Machine-learning estimates, not calculations

Compound	Symmetry	Case	Functional	Remark	Result
zinc-blende AlAs	-	N in interstitial configuration carrying total charge +1	ML-r2SCAN	-	activation energy for migration 1.47 eV
4H-SiC	-	hydrogen interstitial beside scandium replacing a silicon atom	ML-HSE06	shallow levels aren't counted	location of ε(0/-2) above the valence band edge 2.62 eV
monoclinic ZrO2	-	C on Zr's site next to Ga on Zr's site	ML-HSE06	-	binding energy (positive if they attract) (C_Zr(-2) + Ga_Zr(-1) → C_Zr–Ga_Zr(-3)) 0.25 eV
hafnon, HfSiO4	-	Br atom at an interstitial site in charge state +3	ML-predicted r2SCAN	-	diffusion barrier 1.24 eV
bixbyite In2O3	-	Co_i(+1)	ML-estimated HSE06	-	hopping barrier for long-range diffusion 0.89 eV
A-La2O3	-	Ca substituting for La next to N on the O site	estimated HSE06	shallow levels aren't counted	+3/+2 thermodynamic level (from VBM) 1.92 eV
diamond (C)	-	complex of substitutional Se on the C sublattice and a Si atom occupying a C site	surrogate HSE06	shallow levels aren't counted	thermodynamic +2/+1 level above the valence band 2.54 eV
sphalerite ZnTe	-	extra, interstitial Be atom beside C in place of one Te atom	estimated HSE06	shallow levels aren't counted	thermodynamic charge transition level (0/-2) from the valence band 2.13 eV
wurtzite BeO	-	interstitial K immediately neighbouring a single Co interstitial	ML-estimated HSE06	-	binding energy (positive if they attract) (Co_i(+3) + K_i(+1) → Co_i–K_i(+4)) -1.61 eV
Pt	-	B substituting Pt and migrating via a Pt vacancy, fcc	ML-predicted r2SCAN	-	diffusion barrier 0.85 eV
cuprite Cu2O	-	nearest-neighbor pair of a P_Cu substitution and In replacing a Cu atom	ML-predicted HSE06	-	binding energy (positive if they attract) (In_Cu(0) + P_Cu(0) → In_Cu–P_Cu(0)) 0.33 eV
2H-AlN	-	complex of an In_Al substitution and a H_i interstitial	surrogate HSE06	-	binding energy with pair and constituents neutral 0.05 eV
cubic Y2O3	-	nearest-neighbour pair of Mg on the Y sublattice and the Na-on-Y substitution	surrogate HSE06	shallow levels aren't counted	-1/-2 ionization level above the VBM 1.65 eV
θ-Al2O3	-	complex of an Ag atom occupying an Al site and an O atom at an interstitial site	surrogate HSE06	-	defect-pair binding energy for Ag_Al(-1) + O_i(0) → Ag_Al–O_i(-1) 0.77 eV
InP	-	Cl(P) diffusing via V(P), q = +1, zinc-blende	ML-estimated r2SCAN	-	energy barrier for diffusion (excluding formation) 2.16 eV
HfZrO4	Pc	first-neighbour pair formed by the In_Hf substitutional defect and Ta occupying one Zr site, an ordered alloy	ML-predicted HSE06	shallow levels aren't counted	position of the +1/0 level above the VBM 0.49 eV
alpha-CaF2	-	Lu_Ca-Si_F complex	estimated HSE06	shallow levels aren't counted	+6/+4 charge-state transition energy above the VBM 3.19 eV
tetragonal GeO2	-	nearest-neighbor pair of Se replacing an O atom and C in place of one O atom	estimated HSE06	-	binding energy associated with C_O(0) + Se_O(0) → C_O–Se_O(0) 1.05 eV
HfO2	-	Ru in interstitial configuration in the +2 charge state, polar orthorhombic	ML-r2SCAN	-	migration barrier 3.2 eV
zinc-blende ZnS	-	La on the Zn sublattice and Cl at a site normally held by S side by side	estimated HSE06	-	stabilization energy of the pair in Cl_S(+1) + La_Zn(+1) → Cl_S–La_Zn(+2) -0.32 eV
wurtzite ZnO	-	Zn atom at an interstitial site beside Sr on the Zn site	estimated HSE06	-	E_B (neutral) 0.38 eV
InGaZnO4	P2/m	Nb-on-Zn substitution and a single Si atom replacing Ga side by side, an ordered alloy	estimated HSE06	-	reaction energy gain for Nb_Zn(+3) + Si_Ga(+1) → Nb_Zn–Si_Ga(+4) -0.7 eV
h-BN	-	Ga-on-N substitution next to the B vacancy	estimated HSE06	-	binding energy (Fermi level at the conduction band's bottom) 2.54 eV
β-Ga2O3	C2/m	nearest-neighbour configuration of Mo substituting for Ga and a single Mg atom replacing Ga	surrogate HSE06	shallow levels aren't counted	0/-1 charge-state transition energy above the VBM 3.6 eV
rhombohedral LaAlO3	-	H atom at an interstitial site in charge state -1	estimated r2SCAN	-	kinetic barrier to long-range diffusion 1.04 eV
ZB GaAs	-	Mn substituting for Ga and one C atom in place of a host Ga atom on neighbouring sites	ML-predicted HSE06	shallow levels aren't counted	transition level above valence band (+1/0) 0.1 eV
SnO2	-	interstitially diffusing As, q = +1, rutile	ML-predicted HSE06	-	activation energy for migration 0.73 eV
alpha-quartz SiO2	-	Al atom occupying a Si site next to a Li atom occupying a Si site	ML-estimated HSE06	shallow levels aren't counted	transition level above valence band (0/-1) 2.34 eV
zircon, ZrSiO4	-	C atom at an interstitial site in the 0 charge state	ML-predicted r2SCAN	-	rate-limiting migration barrier 1.43 eV
cubic GaP	-	Sc on Ga's site next to interstitial F	ML-HSE06	-	binding energy (positive if they attract) (between neutral defects) 0.47 eV
2H-WSe2	P63/mmc	C_W substitutional defect and S on the Se sublattice side by side	ML-predicted HSE06	-	complex binding energy for total charge -1 0.06 eV
silicon	-	complex of a N_Si substitution and O at a Si site	ML-estimated HSE06	-	charge-neutral pair binding energy 2.67 eV